# Output of a DFT surrogate for possibly hypothetical materials

When hexagonal N3SiV4 in P63/mmc, no. 194 is calculated with ML-DFT-r2SCAN, the bare plasma frequency ω_pl is 3.22 eV. When orthorhombic In11La3Mg3P2Rh7 in Cmmm, no. 65 is calculated with ML-DFT-r2SCAN, the bare plasma frequency ω_pl is 2.84 eV. When orthorhombic Ba3MgRh3 in Cmcm, no. 63 is calculated with ML-DFT-r2SCAN, the bare plasma frequency ω_pl is 2.37 eV. We ran ML-DFT-r2SCAN on tetragonal AgAuNbY in P4mm, no. 99 and found that its bare plasma frequency ω_pl is 4.15 eV. When orthorhombic Fe4Nb3Pt4 in Immm, no. 71 is calculated with ML-DFT-r2SCAN, the bare plasma frequency ω_pl is 3.09 eV. We ran ML-DFT-r2SCAN on tetragonal La2OPd9 in P-4, no. 81 and found that its bare plasma frequency ω_pl is 2.54 eV. When trigonal AgGa3Pt2 in P3m1, no. 156 is calculated with ML-DFT-r2SCAN, the bare plasma frequency ω_pl is 6.04 eV. We ran ML-DFT-r2SCAN on rhombohedral Al4Ir2Rh in R-3m, no. 166 and found that its bare plasma frequency ω_pl is 5.12 eV. When monoclinic Ba3Mg2 in P21/m, no. 11 is calculated with ML-DFT-r2SCAN, the bare plasma frequency ω_pl is 1.68 eV. When CoVI6 in R-3 is calculated with ML-r2SCAN+U+rVV10, the bare plasma frequency ω_pl is 1.09 eV. We ran ML-DFT-r2SCAN on Pd3Sb2Te2 in R-3m and found that its bare plasma frequency ω_pl is 4.35 eV. We ran ML-r2SCAN+rVV10 on tetragonal Ag2PdSe4Sn in I-4, no. 82 and found that its bare plasma frequency ω_pl is 2.27 eV.